These notes report only estimates from a machine-learned model of what the named methods would give, not calculations or measurements. Some random noise has been added.

For the interfacial work of separation for a film of Nb(110) on HfN(110) (rock salt structure) with a sheet density of 1.1e15 O atoms per cm² at the interface (remark: not checked against measurements), the estimated r2SCAN value is 2.28 J/m2.
Next is F at a site normally held by O as a nearest neighbour of the Mn interstitial in HfZrO4, where estimated HSE06 puts the association energy (energy released on pairing, with all species neutral) at about 0.20 eV.
Estimated HSE06 | a single Sn2N2V defect in germanium (remark: all defects neutral) | total vacancy-dopant binding energy | 4.4 eV
The estimated HSE06 prediction for the neutral-pair binding energy (positive when the pair is more stable than its separate neutral parts) of the 1NN complex of substitutional Se on the C site with a single W interstitial in 3C-SiC is about 0.0 eV.
Our estimated r2SCAN estimate of the interfacial work of separation (both surfaces relaxed, impurity retained by the one that binds it more strongly) for the Ba(110)-on-bixbyite-type Sc2O3(110) interface carrying Al at a coverage of 1.25 ML (remark: not checked against measurements) is 0.8 J/m².
Question: For a layer of CoAl(110) on a substrate of TaN(10-10) (tungsten carbide structure) with H at 7.9 atoms per nm² sandwiched between them (remark: this method has passed no lab check, and failed one on pairs that react), what is the relaxed work of adhesion in estimated r2SCAN+rVV10? Answer: 0.73 J/m².
When the defect in Ge (Fd-3m) made by adding one Au atom in an interstitial position to a cluster of two Al substituted next to a vacancy (remark: all defects neutral) is treated with estimated HSE06, the incremental interstitial binding energy is 4.60 eV.
In the case of Sn on a host lattice site adjacent to a single Ti interstitial in Ge (Fd-3m), the pairing energy (isolated neutral defects minus neutral pair, positive if bound) from estimated HSE06 is 0.3 eV.
In the case of a vacant site bordered by two B and one As in substitutional positions in silicon (remark: all defects neutral), the cumulative binding energy from estimated HSE06 is 2.9 eV.
For the W_i defect at the TaSi2/Ge(110) interface (remark: an idealized interface), estimated r2SCAN gives the bulk-to-interface transfer energy (dopant energy at the best interface site minus that in the semiconductor) as about -3.4 eV.
Evaluating the dopant segregation energy (best interface site relative to the semiconductor interior, negative if the interface is preferred) for an interstitial Nb atom at the Ge(001) face beneath a layer of Y2Au (remark: an idealized interface) with estimated r2SCAN gives about -2.0 eV.
For Ge containing the W interstitial attached to a vacancy whose nearest neighbours include four Si, we find the estimated HSE06 sequential binding energy (energy with which the preformed neutral cluster holds one further neutral interstitial) to be 4.26 eV.
The estimated r2SCAN data give the interfacial segregation energy (energy at the preferred interface site, taking the semiconductor interior as zero) for one In atom in place of a host Ge atom located at the Ge(001)/Pt boundary (remark: an idealized interface) as -1.2 eV.
In estimated HSE06, the pair binding energy associated with a pair of adjacent defects in germanium comprising the F_Ge substitutional defect and Cl occupying one Ge site (remark: all defects neutral) is about 2.1 eV.
